Approximate values from a learned model for possibly hypothetical materials (not first-principles results)

Calculations on InBiO3 (space group P21) with ML-r2SCAN meta-GGA yield an average linear thermal expansion coefficient at 300 K of 8.4 ppm/°C.